PdMn2S4 (Imma)
functional: ML-DFT (r2SCAN)
maximum integrated spin magnetization within an atomic sphere: 3.9 μB

NiNb$_2$O$_6$ (No. 60)
functional: ML-r²SCAN+U
maximum integrated spin magnetization within an atomic sphere: 1.7 μB

Ni2SnHgF8 (Fmm2)
functional: ML-r²SCAN+U
maximum integrated spin magnetization within an atomic sphere: 1.7 μB

Ta$_{11}$Ru (No. 71)
functional: ML-DFT (r2SCAN)
maximum integrated spin magnetization within an atomic sphere: 0.4 μB

HfNi$_2$Sb$_2$ (No. 129)
functional: ML-DFT (r2SCAN)
maximum integrated spin magnetization within an atomic sphere: 0.3 μB

Ba$_2$NiH$_5$ (No. 107)
functional: ML-DFT (r2SCAN)
maximum integrated spin magnetization within an atomic sphere: 0.5 μB

La$_4$Co$_3$Pt (No. 25)
functional: ML-DFT (r2SCAN)
maximum integrated spin magnetization within an atomic sphere: 1.6 μB

Ni12Sn3Sb2P5 (Pmmm)
functional: ML-DFT (r2SCAN)
maximum integrated spin magnetization within an atomic sphere: 0.3 μB

La3FeAlO7 (P63)
functional: ML-DFT (r2SCAN)
maximum integrated spin magnetization within an atomic sphere: 3.3 μB

Y$_3$Ni$_7$Al$_2$ (No. 166)
functional: ML-DFT (r2SCAN)
maximum integrated spin magnetization within an atomic sphere: 0.3 μB

MnPd$_3$W (No. 15)
functional: ML-DFT (r2SCAN)
maximum integrated spin magnetization within an atomic sphere: 4.0 μB

KCoH$_4$ (No. 140)
functional: ML-r²SCAN+U
maximum integrated spin magnetization within an atomic sphere: 1.5 μB

Mg2MoB6 (Pbam)
functional: ML-DFT (r2SCAN)
maximum integrated spin magnetization within an atomic sphere: 0.4 μB

Mn$_2$SiS$_4$ (No. 62)
functional: ML-DFT (r2SCAN)
maximum integrated spin magnetization within an atomic sphere: 4.3 μB

SrCo2Bi2B (P4/mmm)
functional: ML-DFT (r2SCAN)
maximum integrated spin magnetization within an atomic sphere: 1.1 μB

Ti$_2$FeRuSb$_2$ (No. 143)
functional: ML-DFT (r2SCAN)
maximum integrated spin magnetization within an atomic sphere: 1.7 μB

Rb6Co2O7 (P21/c)
functional: ML-r²SCAN+U
maximum integrated spin magnetization within an atomic sphere: 3.0 μB

GdMnIn$_3$ (No. 107)
functional: ML-DFT (r2SCAN)
maximum integrated spin magnetization within an atomic sphere: 7.0 μB

NiVO$_2$ (No. 227)
functional: ML-r²SCAN+U
maximum integrated spin magnetization within an atomic sphere: 1.8 μB

Zr$_4$HfRu$_3$ (No. 123)
functional: ML-DFT (r2SCAN)
maximum integrated spin magnetization within an atomic sphere: 0.4 μB

ScUO$_4$ (No. 63)
functional: ML-r²SCAN+U
maximum integrated spin magnetization within an atomic sphere: 0.9 μB

MnAlSbPd2W2 (I4/mmm)
functional: ML-DFT (r2SCAN)
maximum integrated spin magnetization within an atomic sphere: 3.4 μB

NiOsF$_6$ (No. 148)
functional: ML-r²SCAN+U+rVV10
maximum integrated spin magnetization within an atomic sphere: 1.7 μB

Pd$_2$RuIr$_6$ (No. 2)
functional: ML-DFT (r2SCAN)
maximum integrated spin magnetization within an atomic sphere: 0.4 μB